Estimates from a network trained on simulations (not calculations):

| Compound | Symmetry | Case | Functional | Remark | Result |
|---|---|---|---|---|---|
| bismuth-II | - | dilute Mo solute | ML-r2SCAN+rVV10 | - | solution energy relative to the elemental solute 2.67 eV |
| non-crystalline Zn-Ga-W-O (cation ratio Zn:Ga:W = 68:24:8) | - | - | ML-r2SCAN+rVV10 | a learned potential made the glass | formation energy -1.77 eV per atom |
| InP/ZnSe0.5Te0.5 on InP(001) | - | - | ML-HSE06 with spin–orbit coupling | this method failed a lab check | conduction band offset Ec(second layer) − Ec(first layer) 0.65 eV |
| RuAl(110) on RuSi(110) (caesium chloride structure) | - | - | ML-r2SCAN+rVV10 | this method failed a lab check | work of interfacial separation per unit area 4.24 J/m² |
| Pb(111)–La2SiO5(−101) (X1 oxyorthosilicate type) interface | - | - | ML-r2SCAN+rVV10 | this method failed a lab check | work of interfacial separation per unit area 0.49 J/m² |
| monolayer MoSSe (S side down) contacted by PdBi2 | - | - | ML-r2SCAN+rVV10 | - | ideal work of separation (unrelaxed) 0.40 J/m² |
| Ba4Np2GeSe8S4 | Fdd2 | - | ML-r2SCAN and r2SCAN+rVV10 | - | ε∞ 6.77 |
| LiYO2 | P21/c | - | ML-DFT-r2SCAN | - | electron band mass 0.55 m_e |
| amorphous SiO2/HfO2 with a mixed-oxide dipole layer (50% Nd, 50% Sc) | - | - | ML-DFT-r2SCAN | a learned potential made the glass; this method failed a lab check; the HfO2 is largely crystalline | threshold voltage shift -0.381 V |
| cubic MoAg2Sn | Fm-3m | - | ML-DFT-r2SCAN | - | G 28.9 GPa |
| orthorhombic CaNb2O4(010)/tetragonal Ga2AsP(001) [zincblende (100)] interface | - | - | ML-r2SCAN+rVV10 with HSE06 band edges | - | valence band offset Ev(film) − Ev(substrate) 0.68 eV |
| tetragonal SrY4Al5 | P4/mmm | - | ML-DFT-r2SCAN | - | incompressibility 56 GPa |